Estimated by a model fitted to DFT

formula & symmetry & case & theory & remark & result \\
\hline
alpha-quartz SiO2 & P3221 & 1NN complex of a single Cu interstitial with Ga on the O sublattice & surrogate HSE06 & shallow levels aren't counted & transition level above valence band (+3/+2) 1.18 eV \\
Hf0.5Zr0.5O2 in hafnia's polar orthorhombic form, with Hf and Zr in alternate (001) planes & - & Ag_Hf-F_O complex & ML-predicted HSE06 & shallow levels aren't counted & transition level above valence band (+1/0) 0.64 eV \\